# Machine-learning estimates for materials that may not exist (not simulated directly)

According to ML-HSE06, tetragonal K2MgMoO2(AsO4)2 (P4_12_12, #92) has an estimated SOC-corrected minimum direct gap of 4.63 eV.

According to ML-HSE06, C3H10I3NSn (P21) has an estimated SOC-corrected minimum direct gap of 2.34 eV.

At the ML-HSE06 level, Ca5SSe4 (Immm) shows an estimated SOC-corrected minimum direct gap of 3.34 eV.

According to ML-HSE06, monoclinic Be15MoO16 (Cm, #8) has an estimated SOC-corrected minimum direct gap of 2.46 eV.